Values estimated by a neural network (not simulated directly):

1L ZrS2/RuAl(110); ML-r²SCAN+rVV10; unrelaxed work of separation W_sep 1.99 J/m²
1L MoS2/VN(100); ML-r²SCAN+rVV10; unrelaxed work of separation W_sep 0.68 J/m²
1L MoSSe (S side down)/Al(100); ML-r²SCAN+rVV10; unrelaxed work of separation W_sep 0.49 J/m²
1L Bi2Se3/PtTe; ML-r²SCAN+rVV10; unrelaxed work of separation W_sep 0.31 J/m²
1L GeSe/ZrN(100); ML-r²SCAN+rVV10; unrelaxed work of separation W_sep 1.27 J/m²
1L ZrS3/NbS2; ML-r²SCAN+rVV10; unrelaxed work of separation W_sep 0.28 J/m²
monolayer InSe on Cr(110); ML-r²SCAN+rVV10; unrelaxed work of separation W_sep 4.02 J/m²
1L MoSi2N4/Bi(01-12); ML-r²SCAN+rVV10; unrelaxed work of separation W_sep 0.29 J/m²